A machine-learned model estimated all of the following values to approximate the stated functional; they are not calculations or measurements. Some random noise has been added.

Estimated segregation energy for vanadium at an interstitial site at the interface between TiPdGe and Si(100) (remark: an idealized interface) (surrogate r²SCAN): -2.38 eV.
The table lists the surrogate r²SCAN solute segregation energy (energy with the dopant at its preferred interface site less that with it in the semiconductor) for the titanium interstitial where ScSb meets Si(100) (remark: an idealized interface) as -1.5 eV.
Based on surrogate r²SCAN, the segregation energy per atom (most stable interface position minus a position inside the semiconductor) for the NiSi/Ge(110) heterointerface hosting the Pt_i defect (remark: an idealized interface) is estimated at about -1.80 eV.
Our surrogate r²SCAN estimate of the interface segregation energy (referenced to the dopant inside the semiconductor, negative if the best interface site attracts it) for magnesium occupying one Si site at the a-Mg0.8Al0.2O1.1/Si(100) interface (remark: an idealized interface; a learned potential made the glass) is about -1.3 eV.
Going by surrogate r²SCAN, the segregation energy (negative when the best interface site is more stable than a site inside the semiconductor) for a single chromium interstitial at the junction of RhGe and Si(100) (remark: an idealized interface) should be -1.2 eV.
Surrogate r²SCAN | carbon on a host lattice site at the Si(100) face beneath a layer of a-Ga0.9Al0.1O1.5 (remark: an idealized interface; a learned potential made the glass) | interfacial dopant segregation energy | -0.9 eV
Method: surrogate r²SCAN; property: segregation energy (minimum dopant energy over interface sites minus its energy within the semiconductor); structure: an extra boron atom between lattice sites at an interface site in the HfZn2/Si(100) stack (remark: an idealized interface); value: -3.1 eV.
Property: dopant segregation energy; system: aluminum at an interstitial site at the interface between a-Dy0.6Hf0.4O1.7 and SiGe3(001) (remark: an idealized interface; a learned potential made the glass); surrogate r²SCAN value: -7.2 eV.
Modelling arsenic at a site normally held by Ge sitting between the Eu (bcc) film and the Ge(100) surface (remark: an idealized interface) with surrogate r²SCAN, one finds that the segregation energy (final minus initial energy as the dopant leaves the semiconductor interior for the best interface site) is -1.7 eV.
For the interface segregation energy (referenced to the dopant inside the semiconductor, negative if the best interface site attracts it) for interstitial titanium sitting between the V2B3 film and the Si(100) surface (remark: an idealized interface), the surrogate r²SCAN value is -2.7 eV.
The surrogate r²SCAN result for the interface segregation energy (lowest-energy interface site minus semiconductor bulk site) of sulfur occupying one Si site at the interface of Si(111) with an overlayer of ZrC (remark: an idealized interface) is about -3.2 eV.
Next is a single silver interstitial at the interface of Si(111) with an overlayer of Mo (remark: an idealized interface), where surrogate r²SCAN puts the best-site segregation energy at -1.6 eV.
Note that the surrogate r²SCAN segregation energy (negative when the best interface site is more stable than a site inside the semiconductor) for the selenium-on-Si substitution at an interface site in the Ga/SiGe(100) stack (remark: an idealized interface) is -1.71 eV.
